Machine-learning estimates, not calculations

We ran surrogate HSE06 on a Cu_i interstitial paired with interstitial N in monoclinic HfO2 and found that its association energy for Cu_i(+2) + N_i(+1) → Cu_i–N_i(+3) is -0.03 eV.